Estimates, from a fitted model

Table. ML-estimated high-frequency dielectric constant.
NaRhI<sub>4</sub>, 5.6
Zr<sub>2</sub>NiO<sub>5</sub> (Cmcm), 4.43
GdSmSe3, 8.5
BaNiIBrCl<sub>2</sub>, 3.77
Cs0.75Li0.25F, 2.19
Gd<sub>2</sub>CoO<sub>4</sub>, 4.59
H<sub>7</sub>PC<sub>2</sub>O<sub>2</sub>, 2.52
Ca<sub>3</sub>MgNb<sub>2</sub>O<sub>9</sub>, 4.19
MnBi0.54Sb1.46O4, 4.60
As<sub>9</sub>I<sub>2</sub>, 11.7
Sm<sub>2</sub>NiO<sub>4</sub>, 4.67
KGaS<sub>2</sub>, 4.07
Li<sub>2</sub>Y<sub>2</sub>Zr<sub>2.76</sub>Ti<sub>0.24</sub>O<sub>10</sub>, 4.10
FeSiCl<sub>6</sub>, 3.10
CuIn<sub>0.97</sub>Zn<sub>0.03</sub>Te<sub>2</sub>, 9.7
Rb4Ca3F10, 1.98
Al<sub>0.64</sub>In<sub>0.104</sub>Tl<sub>0.026</sub>Ga<sub>0.23</sub>N, 4.64
Pb<sub>3</sub>CoV<sub>2</sub>Se<sub>9</sub>, 11.8
GeP<sub>2</sub>Se<sub>6</sub>, 7.4
Cl<sub>4</sub>Mo, 4.73
Ba3Ag2SnPd2S8, 6.7
CaZr<sub>2</sub>F<sub>10</sub>, 2.13
BaCu3Ti4O12, 6.2
TeBr<sub>4</sub>, 5.3
Ba<sub>2</sub>Ni<sub>2</sub>Fe<sub>12</sub>O<sub>22</sub>, 5.2
RbAlSiSeN<sub>2</sub>, 4.05
BiDyF<sub>6</sub>, 2.94
Pb<sub>3</sub>NiTa<sub>2</sub>O<sub>9</sub> (Pm-3m), 5.8
Cs<sub>2</sub>CaV<sub>4</sub>O<sub>12</sub> (P4/nbm), 3.31
Ag0.01Li0.99I, 3.72
I<sub>3</sub>O<sub>9</sub>Y (Cc), 4.07
CrSbSe<sub>4</sub>, 12.9